Estimates, from a fitted model

# ML-estimated fundamental band gap [eV]; ML-estimated melting point [kelvins]; ML-estimated total thermal conductivity [W/mK]; ML-estimated Young's modulus [gigapascals]
Cu₁.₉₆Bi₀.₀₄O: 2.23, 1467, 4.12, 24.8
Pt₀.₉₇Se₁.₇O₀.₃: 0.90, 1123, 3.26, 74
Mn₂Si₀.₈Ge₀.₂S₃Se: 2.57, 1345, 1.54, 66
Rb₂BeO₂: 4.24, 1132, 1.49, 41.7
BaCu2Ge0.25Sn0.75Te4: 0.77, 1034, 0.82, 44.2
Rb₈Cd₂Hg₃Br₁₈: 3.18, 677, 0.375, 18.5
Te2SeCl2O11: 3.56, 549, 2.14, 37.0
Zn₀.₈₂Ba₀.₁₈O [P6₃mc]: 3.46, 1887, 3.93, 106
LiH₄C₄BrGe₅ [P2₁/c]: 2.14, 646, 2.29, 27.3
Ba₃Al₄Cd₂Sb₂S₈: 2.06, 1433, 0.94, 59
Ca₇H₁₂Cl₂: 4.09, 1242, 3.38, 77
SnAsS: 0.99, 951, 1.64, 54
Ba₄Zr₂MnSe₆O₃: 1.65, 1659, 1.02, 77
CaCu3Ge4S12: 2.01, 1014, 1.29, 52
RbFeAs₂O₇: 2.45, 1199, 2.95, 81
rubidium silver bismuth chloride: 2.67, 760, 0.433, 23.1
CsAl5Cd4S12: 3.43, 1328, 1.20, 47.7
Sr₃YB₁₂HS₂₃: 3.15, 987, 1.69, 39.1
Zn0.89Hg0.11Se: 1.92, 1530, 2.54, 70
Sm₀.₉Er₀.₁TmSe₃: 1.48, 1762, 0.95, 79
Cs₁.₉₇K₀.₀₃AgBiBr₆: 2.14, 823, 0.352, 23.1
Ca2HgN2: 1.42, 1516, 4.90, 106
scandium thiophosphate: 2.52, 1119, 3.30, 40.1
HfS₀.₁₉Se₁.₈₁: 1.16, 1627, 3.74, 60